crystal; symmetry; case; method; remark; result
1L-PtTe₂ contacted by In(101); -; -; ML-r2SCAN+rVV10; -; rigid work of separation 0.6 J m⁻²
NiSi(001)/hexagonal Co(101̄0) interface; -; -; ML-r2SCAN+rVV10; this method failed a lab check; W_sep 3.9 J m⁻²
amorphous H₃₇Si₃₀N₂₃O₁₀ (density 2.528 g/cm³); -; -; ML-r2SCAN+rVV10; a learned potential made the glass; Young's modulus (Y) 119 GPa
C₁₈H₁₆N₂S₂; P2₁/c; -; ML-HSE06 hybrid DFT; -; predicted band gap 3.4 eV
Mg₃Hf in contact with a-HfSiO₄; -; -; ML-r2SCAN meta-GGA; a learned potential made the glass; unrelaxed work of adhesion 1.4 J m⁻²
CoGa(110)/GaAs(100) interface, lattice match 2; -; -; ML-r2SCAN+rVV10; this method failed a lab check; W_sep 2.0 J m⁻²
Cu(001) deposited on ZrO₂(101) (tetragonal zirconia structure); -; -; ML-r2SCAN+rVV10 with HSE06 band edges; -; Schottky barrier Φn 1.6 eV
RuAl(110) on ZnAl2O4(001) (spinel structure); -; -; ML-r2SCAN+rVV10 with HSE06 band edges; -; Schottky barrier Φn 2.5 eV
SrSn₀.₂₅Ti₀.₇₅O₃/Ba₀.₅Pb₀.₅Sn₀.₂₅Ti₀.₇₅O₃ heterojunction, coherently strained to (001)-oriented La₀.₅Y₀.₅Ga₀.₇₅In₀.₂₅O₃; -; -; an ML model of a dielectric-dependent hybrid + SOC; this method failed a lab check; VBM of the first layer relative to the second layer -0.9 eV
Dy₂Sc₃Te₆; C2/m; -; ML-r2SCAN meta-GGA; -; formation energy -1.5 eV/atom
amorphous Zr38Ta34Ge22N6 oxide; -; -; ML-r2SCAN meta-GGA; a learned potential made the glass; dielectric constant κ (static) 16
InAsSb (Sb content 25%)/AlAsSb (Sb content 93.75%) heterojunction, coherently strained to (110)-oriented GaSb; -; -; ML-HSE06 + SOC; this method failed a lab check; CBM of the second layer relative to the first layer 1.3 eV
GaAsP (P content 6.25%)/SiGe (Ge content 68.75%) heterojunction, coherently strained to (110)-oriented Ge; -; -; ML-HSE06 + SOC; this method failed a lab check; CBM of the second layer relative to the first layer -0.1 eV
VHSe2; R3m; carriers: electrons; ML-HSE06 with spin-orbit coupling where it matters, over all directions; -; conduction-band effective mass 0.8 m0
Ba6Mn5V2O3(PO4)(P2O7)5; P1; -; ML-r2SCAN+U; -; predicted band gap 1.2 eV
NaPa₃O₈; R3̄m; -; ML-r2SCAN+rVV10; -; conduction-band effective mass 6 m0
monolayer MoTe2 on Ta2Se; -; -; ML-r2SCAN+rVV10 with HSE06 band edges; this method failed a lab check; Schottky barrier Φn 0.3 eV
C₁₄H₁₄N₂O₅; P1̄; -; ML-r2SCAN+rVV10; -; conduction-band effective mass 8 m0
Sc₂O₂Se; P6₃/mmc; one oxygen and one selenium atom with their lattice sites swapped, charge: 0; ML-r2SCAN meta-GGA; -; antisite pair formation energy (nearby sites) 3.9 eV
HfAl₄C₄; I4/m; (120) surface plane; ML-r2SCAN+rVV10; -; surface energy σ 2.0 J m⁻²
RaHf(PO4)2; C2/m; Nd on Hf's site; ML-HSE06 hybrid DFT; "further charges may be stable; 4f levels left out"; (0/-) charge transition level above the VBM 0.8 eV
cubic C(100) on top of MgV₂O₆(101̄); -; -; ML-r2SCAN+rVV10 with HSE06 band edges; -; VBM of the film relative to the substrate 2.0 eV
Ba₂Ca₂Zn₄CuSn₂Pd; P3m1; -; ML-r2SCAN meta-GGA; -; predicted band gap 0.0 eV
a-HfO₁.₂₂N₀.₅₂/4H-SiC stack; -; -; ML-r2SCAN with hybrid band edges; "a learned potential made the glass; this method failed a lab check"; CBM of the insulator relative to the semiconductor 0.2 eV